Crystal, Space group, Functional, Remark, Predicted excess of the optical onset over the energy gap [eV]
AgAlW2O8, C2/c, ML-r2SCAN shifted to the HSE06 gap, -, 0.104
trigonal KCuZnF6, P312, ML-r2SCAN shifted to the HSE06 gap, -, 0.006
rhombohedral YbPaSnSbI10, R3m, ML-r2SCAN+rVV10 shifted to the HSE06 gap, -, 0.154
tetragonal NaBaBrF2, P4mm, ML-r2SCAN shifted to the HSE06 gap with spin–orbit coupling, -, 0.163
orthorhombic KNpWO6, Imma, ML-r2SCAN shifted to the HSE06 gap, -, 0.246
monoclinic Al2As2W3Se12, P21, ML-r2SCAN+rVV10 shifted to the HSE06 gap, -, 0.194
trigonal MnSiF6, P312, ML-r2SCAN+U shifted to the HSE06 gap, -, 0.738
triclinic LiInAs2Se6, P1, ML-r2SCAN+rVV10 shifted to the HSE06 gap, -, 0.273
monoclinic Mn3Sb3Te2O16, Cm, ML-r2SCAN+U shifted to the HSE06 gap, -, 0.378
Tl2SnGeS4, Ama2, ML-r2SCAN shifted to the HSE06 gap, -, 0.169
Ba2WO5, Pnma, ML-r2SCAN shifted to the HSE06 gap, -, 0.220
Fr7V3CrF24, I4/mmm, ML-r2SCAN+U shifted to the HSE06 gap, -, 2.131
CsRbSiSe2Te, C2/m, ML-r2SCAN+rVV10 shifted to the HSE06 gap, -, 0.468
RbEuZnO3, Cmcm, ML-r2SCAN shifted to the HSE06 gap, -, 0.069
cubic Mo2Br3F15, P-43m, ML-r2SCAN+rVV10 shifted to the HSE06 gap, -, 0.157
La3Zn2H6Br7, C2, ML-r2SCAN+rVV10 shifted to the HSE06 gap, -, 0.174
trigonal Ba3SrZr2O8, P-3m1, ML-r2SCAN shifted to the HSE06 gap, -, 0.259
monoclinic Hf6In3Ag3C6N20, P21/c, ML-r2SCAN shifted to the HSE06 gap, -, 0.346
monoclinic Y5Mo2O12, C2/m, ML-r2SCAN+U shifted to the HSE06 gap, -, 0.247
cubic Ba4GeAs4, P-43n, ML-r2SCAN+rVV10 shifted to the HSE06 gap, -, 0.114
orthorhombic FrSc2DyS5, Immm, ML-r2SCAN+rVV10 shifted to the HSE06 gap, 4f levels left out, 0.672
tetragonal ZnPtS2, P-4m2, ML-r2SCAN+rVV10 shifted to the HSE06 gap, -, 0.411
tetragonal MgZnTe2, I-42d, ML-r2SCAN shifted to the HSE06 gap, -, 0.055
orthorhombic Na2MgS2, Ibam, ML-r2SCAN+rVV10 shifted to the HSE06 gap, -, 0.099